Estimates for ideal, clean interfaces

C2/m Hf2Te(001) on Pm-3m TbZn(110) by ML-estimated r2SCAN+rVV10 -> ideal work of separation 1.72 J m-2
P63/mmc Mg(10-10) on Pmn21 Cu2MgSiSe4(010) by ML-estimated r2SCAN+rVV10 (remark: this method failed a lab check: work of separation) -> ideal work of separation 0.72 J m-2
body-centered cubic W(111) grown on cubic GaP(110) by ML-estimated r2SCAN+rVV10 (remark: this method failed a lab check: work of separation) -> ideal work of separation 2.96 J m-2
α-CaF2(110) grown on cubic antiperovskite Na3OCl(110) by ML-estimated r2SCAN+rVV10 -> ideal work of separation 0.77 J m-2
K(110)/Li3PO4(010) (lithiophosphate structure) interface by ML-estimated r2SCAN+rVV10 (remark: this method failed a lab check: a work of adhesion's change between two substrates) -> ideal work of separation 0.37 J m-2
rutile-type RuO2(100) grown on cubic YPt3(100) by ML-estimated r2SCAN+rVV10 -> ideal work of separation 2.62 J m-2
orthorhombic CuTe(001) grown on SiC(111)B (F-43m) by ML-estimated r2SCAN+rVV10 (remark: this method failed a lab check: work of separation) -> ideal work of separation 0.66 J m-2
cubic InP(110) grown on tetragonal La2O2Te(103) by ML-estimated r2SCAN+rVV10 -> ideal work of separation 0.66 J m-2
bct In(001) grown on pyrite-type PdSb2(100) by ML-estimated r2SCAN+rVV10 -> ideal work of separation 1.18 J m-2
hexagonal YB2(10-11) grown on tetragonal Ca4Sb2O(001) by ML-estimated r2SCAN+rVV10 (remark: this method failed a lab check: work of separation) -> ideal work of separation 1.01 J m-2
AlB2-type YbSi2(11-21) grown on hexagonal V2AlC(0001) by ML-estimated r2SCAN+rVV10 -> ideal work of separation 3.69 J m-2
body-centered cubic Na(110) grown on tetragonal ZnSiAs2(110) by ML-estimated r2SCAN+rVV10 (remark: this method failed a lab check: work of separation) -> ideal work of separation 1.17 J m-2
Ca(001)/CaWO4(001) (scheelite structure) interface by ML-estimated r2SCAN+rVV10 (remark: this method failed a lab check: a work of adhesion's change between two substrates) -> ideal work of separation 1.27 J m-2
cubic NiMnSb(111) grown on A15 Nb3Te(111) by ML-estimated r2SCAN+rVV10 -> ideal work of separation 3.6 J m-2
monoclinic Nb2O5(100) grown on hexagonal AlN(11-20) by ML-estimated r2SCAN+rVV10 -> ideal work of separation 2.58 J m-2
cubic Co2MnGa(111) grown on fcc Cu(110) by ML-estimated r2SCAN+rVV10 -> ideal work of separation 3.87 J m-2
hexagonal MgB2(0001) grown on cubic TiC(100) by ML-estimated r2SCAN+rVV10 -> ideal work of separation 3.77 J m-2
hexagonal MgTe(10-10) grown on tetragonal TeO2(100) by ML-estimated r2SCAN+rVV10 -> ideal work of separation 0.96 J m-2
orthorhombic Cu2SnTe3(010) grown on hexagonal Ti(0001) by ML-estimated r2SCAN+rVV10 -> ideal work of separation 2.35 J m-2
hexagonal Zr5Al3C(10-10) grown on bct In(101) by ML-estimated r2SCAN+rVV10 -> ideal work of separation 2.17 J m-2
Mo(110)/Li2SiO3(100) (lithium metasilicate structure) interface by ML-estimated r2SCAN+rVV10 (remark: this method failed a lab check: a work of adhesion's change between two substrates) -> ideal work of separation 0.7 J m-2
tetragonal TaO2(110) grown on cubic TiRu(100) by ML-estimated r2SCAN+rVV10 -> ideal work of separation 3.05 J m-2
face-centered cubic Pt(100) grown on orthorhombic Ag2SO4(011) by ML-estimated r2SCAN+rVV10 (remark: this method failed a lab check: work of separation) -> ideal work of separation 1.28 J m-2
cubic V3Ge(100) grown on cubic Li2S(111) by ML-estimated r2SCAN+rVV10 (remark: this method failed a lab check: work of separation) -> ideal work of separation 0.97 J m-2